ML estimates for real and hypothetical materials:

1. a-Ge33Se53Te14: ML-r2SCAN (remark: a learned potential made the glass) low-frequency dielectric constant 11
2. a-Ge30Sb27Te27Se16: ML-r2SCAN (remark: a learned potential made the glass) low-frequency dielectric constant 34
3. amorphous 53.7MgO-41.1SiO2-5.3Y2O3 (mol%): ML-r2SCAN (remark: a learned potential made the glass) low-frequency dielectric constant 9
4. amorphous Ca34Sb25Se41: ML-r2SCAN (remark: a learned potential made the glass) low-frequency dielectric constant 22
5. a-As27Ge26Sb38S9: ML-r2SCAN (remark: a learned potential made the glass) low-frequency dielectric constant 29
6. a-Sb33As20Te47: ML-r2SCAN (remark: a learned potential made the glass) low-frequency dielectric constant 41
7. amorphous Zr41Hf31Ti24Zn4 oxide: ML-r2SCAN (remark: a learned potential made the glass) low-frequency dielectric constant 23
8. amorphous 64.9ZrO2-28.7SrO-6.4La2O3 (mol%): ML-r2SCAN (remark: a learned potential made the glass) low-frequency dielectric constant 20
9. amorphous Si57H37Mg6 oxide: ML-r2SCAN (remark: a learned potential made the glass) low-frequency dielectric constant 4.4
10. amorphous Si72Zn20Nb4B4 oxide: ML-r2SCAN (remark: a learned potential made the glass) low-frequency dielectric constant 5.1
11. amorphous 59.5GeO2-26.6K2O-13.9ZrO2 (mol%): ML-r2SCAN (remark: a learned potential made the glass) low-frequency dielectric constant 9
12. a-Ge37Se53Te10: ML-r2SCAN (remark: a learned potential made the glass) low-frequency dielectric constant 12
13. amorphous Si52C29H14N5 at 1.839 g/cm³: ML-r2SCAN (remark: a learned potential made the glass) low-frequency dielectric constant 9
14. amorphous 56ZrO2-40.4CaO-3.6Al2O3 (mol%): ML-r2SCAN (remark: a learned potential made the glass) low-frequency dielectric constant 18
15. amorphous 69.3HfO2-21.6Sc2O3-9.2Lu2O3 (mol%): ML-r2SCAN (remark: a learned potential made the glass) low-frequency dielectric constant 19
16. amorphous P74B26 oxide: ML-r2SCAN (remark: a learned potential made the glass) low-frequency dielectric constant 4.8
17. amorphous 51.4SiO2-36.9SrO-11.7Al2O3 (mol%): ML-r2SCAN (remark: a learned potential made the glass) low-frequency dielectric constant 8
18. amorphous 77.3SiO2-22.7K2O (mol%): ML-r2SCAN (remark: a learned potential made the glass) low-frequency dielectric constant 5.8
19. amorphous 67.5HfO2-32.5Ga2O3 (mol%): ML-r2SCAN (remark: a learned potential made the glass) low-frequency dielectric constant 15
20. amorphous 78.6Ga2O3-21.4ZrO2 (mol%): ML-r2SCAN (remark: a learned potential made the glass) low-frequency dielectric constant 12
21. a-As36Sb30Se34: ML-r2SCAN (remark: a learned potential made the glass) low-frequency dielectric constant 24
22. amorphous Mg39Si31N30 oxide: ML-r2SCAN (remark: a learned potential made the glass) low-frequency dielectric constant 7.3
23. amorphous 84.6TiO2-9.9Bi2O3-5.5WO3 (mol%): ML-r2SCAN (remark: a learned potential made the glass) low-frequency dielectric constant 32
24. amorphous 35.1In2O3-45.9SiO2-18.9SnO2 (mol%): ML-r2SCAN (remark: a learned potential made the glass) low-frequency dielectric constant 11